Estimates for ideal, clean interfaces

formula  method  separation work [J/m^2]
cubic Laves phase ZrW$_2$(111)/B35 CoSn(0001) interface  ML-predicted r2SCAN+rVV10  5.13
orthorhombic LaRhO$_3$(100)/ReO3-type ScF$_3$(110) interface  ML-predicted r2SCAN+rVV10  2.19